Machine-learning estimates, not calculations

Calculations on tetragonal Rb2HgO2(001)/cation-ordered rock-salt Li3NbO4(100) with estimated r²SCAN+rVV10 yield a work of separation of 0.48 J m⁻².
Calculations on c-BN(100)/scheelite-type CaZnF4(001) with estimated r²SCAN+rVV10 yield a work of separation of 2.6 J m⁻².